Output of a DFT surrogate for real and hypothetical materials (not calculations)

compound  space group  theory  modulus of rigidity (G) [GPa]
ThTc6Se6S2  R-3  ML-r2SCAN+rVV10  53
La2CoGeO6  P4/mmm  ML-r2SCAN+U  92
V2In7Ag2  P-1  ML-r²SCAN  27.7
PbCrSbO6  P-31c  ML-r2SCAN+U+rVV10  78
AgSb2TeSe3  R-3m  ML-r2SCAN+rVV10  11.5
Ni2S7  R-3  ML-r2SCAN+rVV10  38.9
Ba2FeAuAs2  P-6m2  ML-r2SCAN+rVV10  31.7
HgBe4Se5  P21  ML-r2SCAN+rVV10  41.3